Estimated by a model fitted to DFT

| crystal | theory | work per unit area to separate the interface into two free surfaces [J/m²] |
|---|---|---|
| ZnP2(001)/Cu2ZnSnSe4(100) interface | ML-estimated r²SCAN+rVV10 | 0.82 |